crystal, method, remark, work per unit area to separate the interface into two free surfaces [J/m²]
Pm-3m Cu3Au(110) on Fd-3m Pd13Te3(100), ML-r2SCAN+rVV10, this method failed a lab check, 3.2